{"compound": "amorphous B42N38H16Ta4 at 2.475 g/cm³", "method": "ML-r2SCAN+rVV10", "remark": "a learned potential made the glass", "modulus of elasticity in tension [GPa]": 268}
{"compound": "amorphous Zr54La25Hf16Sc5 oxide", "method": "ML-r2SCAN+rVV10", "remark": "a learned potential made the glass", "modulus of elasticity in tension [GPa]": 121}
{"compound": "B2O3-Ga2O3 glass (47 mol% Ga2O3, balance B2O3)", "method": "ML-r2SCAN+rVV10", "remark": "a learned potential made the glass", "modulus of elasticity in tension [GPa]": 67}
{"compound": "amorphous Ag3Te83Se14", "method": "ML-r2SCAN+rVV10", "remark": "a learned potential made the glass", "modulus of elasticity in tension [GPa]": 20}
{"compound": "amorphous Ge52As14In6Te28", "method": "ML-r2SCAN+rVV10", "remark": "a learned potential made the glass", "modulus of elasticity in tension [GPa]": 43}
{"compound": "P2O5-SiO2 glass (34.2 mol% P2O5, balance SiO2)", "method": "ML-r2SCAN+rVV10", "remark": "a learned potential made the glass", "modulus of elasticity in tension [GPa]": 57}
{"compound": "Ta2O5-Al2O3-ZrO2-TeO2 glass (23.3 mol% ZrO2, 18.3 mol% Al2O3 and 10 mol% TeO2, balance Ta2O5)", "method": "ML-r2SCAN+rVV10", "remark": "a learned potential made the glass", "modulus of elasticity in tension [GPa]": 98}
{"compound": "Si0.49N0.1H0.41 glass (density 2.124 g/cm³)", "method": "ML-r2SCAN+rVV10", "remark": "a learned potential made the glass", "modulus of elasticity in tension [GPa]": 79}
{"compound": "amorphous Ge26As16S49Te9", "method": "ML-r2SCAN+rVV10", "remark": "a learned potential made the glass", "modulus of elasticity in tension [GPa]": 20}
{"compound": "amorphous Ta46Zr46P8 oxide", "method": "ML-r2SCAN+rVV10", "remark": "a learned potential made the glass", "modulus of elasticity in tension [GPa]": 102}
{"compound": "Fe74B10Mg9Mo7 glass", "method": "ML-DFT-r2SCAN", "remark": "a learned potential made the glass; the modulus is about 15% above a fully relaxed glass's", "modulus of elasticity in tension [GPa]": 133}
{"compound": "amorphous B71Hf29 oxide", "method": "ML-r2SCAN+rVV10", "remark": "a learned potential made the glass", "modulus of elasticity in tension [GPa]": 65}
{"compound": "Se57Al22As21 glass", "method": "ML-r2SCAN+rVV10", "remark": "a learned potential made the glass", "modulus of elasticity in tension [GPa]": 25}
{"compound": "HfO2-Y2O3-Al2O3 glass (26.8 mol% Y2O3 and 7.4 mol% Al2O3, balance HfO2)", "method": "ML-r2SCAN+rVV10", "remark": "a learned potential made the glass", "modulus of elasticity in tension [GPa]": 134}
{"compound": "HfO2-SiO2-Al2O3 glass (21.6 mol% SiO2 and 8.1 mol% Al2O3, balance HfO2)", "method": "ML-r2SCAN+rVV10", "remark": "a learned potential made the glass", "modulus of elasticity in tension [GPa]": 130}
{"compound": "SiO2-SnO2-P2O5 glass (37.7 mol% SnO2 and 4.7 mol% P2O5, balance SiO2)", "method": "ML-r2SCAN+rVV10", "remark": "a learned potential made the glass", "modulus of elasticity in tension [GPa]": 70}